Estimated by a model fitted to DFT

film of Cu₂CdSiTe₄(103) on NaRhO₂(0001) / ML-estimated r2SCAN+rVV10 / work of separation W_sep 0.76 J/m²
film of CaGe₂O₅(100) on Zr₃GeO₈(001) / ML-estimated r2SCAN+rVV10 / work of separation W_sep 1.23 J/m²
film of HfB₁₂(110) on ScGe(001) / ML-estimated r2SCAN+rVV10 / work of separation W_sep 3.14 J/m²
P-3m1 SiTe2(01-11) on Pbca ZnAs(100) / ML-estimated r2SCAN+rVV10 (remark: this method failed a lab check: work of separation) / work of separation W_sep 0.4 J/m²
I4/mcm W2B(001) on Fm-3m LiCl(100) / ML-estimated r2SCAN+rVV10 (remark: this method failed a lab check: work of separation) / work of separation W_sep 0.51 J/m²
Ba(110) on a sinoite-type Si₂N₂O(010) substrate / ML-estimated r2SCAN+rVV10 (remark: this method failed its lab check) / work of separation W_sep 2.15 J/m²
film of YScO₃(100) on YF₃(010) / ML-estimated r2SCAN+rVV10 / work of separation W_sep 1.44 J/m²
Pnma ZrPtGe(100) on I41/a BaWO4(001) / ML-estimated r2SCAN+rVV10 (remark: this method failed a lab check: work of separation) / work of separation W_sep 1.65 J/m²
film of V₃Sb(100) on YRh₂(100) / ML-estimated r2SCAN+rVV10 / work of separation W_sep 4.02 J/m²
Ru(0001) on a TaN-ended ε-Fe2N-type Ta₂N(1̄21̄1) substrate / ML-estimated r2SCAN+rVV10 (remark: this method has passed no lab check, and failed one on pairs that react) / work of separation W_sep 5.04 J/m²
Cu(001) on a rhenium trioxide-type ReO₃(110) substrate / ML-estimated r2SCAN+rVV10 (remark: this method has passed no lab check, and failed one on pairs that react) / work of separation W_sep 1.06 J/m²
film of TaSi₂(0001) on ScNi₂(111) / ML-estimated r2SCAN+rVV10 / work of separation W_sep 5.3 J/m²
P4/mmm FePt(100) on Pm-3m HoTl(100) / ML-estimated r2SCAN+rVV10 / work of separation W_sep 4.38 J/m²
P63/mmc RhTe(10-10) on P4/nmm LaOBr(001) / ML-estimated r2SCAN+rVV10 (remark: this method failed a lab check: work of separation) / work of separation W_sep 0.18 J/m²
film of TiSi₂(010) [Cmcm] on HfIr₃(100) / ML-estimated r2SCAN+rVV10 / work of separation W_sep 5.56 J/m²
Os(0001) on a SrO-ended cubic perovskite-type SrTiO₃(001) substrate / ML-estimated r2SCAN+rVV10 (remark: this method failed a lab check: a work of adhesion's change between two substrates) / work of separation W_sep 0.78 J/m²